These calculated values have been blurred a little, so none is exact.

System: a H_i-Si_Y pair in cubic Y2O3; functional: approximate PBE0; transition level above valence band (+2/0): 3.89 eV.
According to approximate PBE0, the transition level above valence band (+2/+1) for a La_Hf-Al_Hf pair in ZrHfO4 (Pc, an ordered alloy) (remark: the host may rearrange around Al_Hf–La_Hf(+2); the host may rearrange around Al_Hf–La_Hf(+1)) equals about 0.81 eV.
In the case of a V_Y-Ge_Y pair in C-type Y2O3 (remark: Ge_Y–v_Y(+2) can rearrange into a lower defect; the host may rearrange around Ge_Y–v_Y(+2); a lower state of Ge_Y–v_Y(+2) may be missing; the host may rearrange around Ge_Y–v_Y(+1)), the transition level above valence band (+2/+1) from approximate hybrid DFT (HSE06) is 0.43 eV.
If approximate PBE0 is used for a Hf_Al-Hf_Al pair in α-Al2O3 (remark: some electrons of Hf_Al–Hf_Al(-3) may be the host's own), the resulting transition level above valence band (-2/-3) is 8.01 eV.
For a H_i-B_Ge pair in zinc blende SiGe (F-43m, an ordered alloy), the approximate hybrid DFT (HSE06) transition level above valence band (0/-2) is about 0.84 eV.
Turning to a V_Y-F_O pair in cubic Y2O3 (Ia-3) (remark: the host may rearrange around F_O–v_Y(+1)), the approximate PBE0 transition level above valence band (+1/-2) amounts to about 1.65 eV.
The transition level above valence band (+1/-1) that approximate PBE0 assigns to a H_i-V_O pair in Si2N2O (Cmc21) (remark: the atom fills the vacancy) is about 3.74 eV.
Entry for a V_In center in CuAu-type GaInAs2 (an ordered alloy) (remark: v_In can rearrange into a lower defect; at or just beyond a band edge in HSE06): approximate hybrid DFT (HSE06) transition level above valence band (-2/-3) = 0.7 eV.
At the approximate DFT (r2SCAN) level, the transition level above valence band (+5/+3) for F on O's site next to N on O's site in monoclinic HfO2 (P21/c) is 0.29 eV.
The approximate hybrid DFT (HSE06) prediction for the transition level above valence band (-2/-3) of Ga on Ge's site next to a vacancy of Ge in diamond-cubic Ge (Fd-3m) is 0.89 eV.
We report the approximate hybrid DFT (HSE06) transition level above valence band (+2/0) for a F_N-Al_Ga pair in GaN as 2.45 eV.
